Compound & Space group & Theory & E_f [eV atom⁻¹] \\
\hline
monoclinic Ba2Ge(LaO3)2 & C2/m & ML-r²SCAN+rVV10 & -2.98 \\
orthorhombic Ti3Nb2MoB4 & Amm2 & ML-r²SCAN & -0.70 \\
orthorhombic Ba5Bi3O11 & Amm2 & ML-r²SCAN+rVV10 & -2.21 \\
monoclinic Sr2BiGeO6 & P2_1/c & ML-r²SCAN & -2.19 \\